At the ML-r²SCAN+rVV10, without spin-orbit coupling, averaged at 300 K, over all directions level, KZnAsSe₃ (P2₁/m) shows a mean hole mass of 1.00 mₑ.
According to ML-DFT-HSE06, gadolinium manganese iron oxide (Gd₄MnFe₃O₁₂) (P2₁/c) has an estimated band gap of 2.37 eV.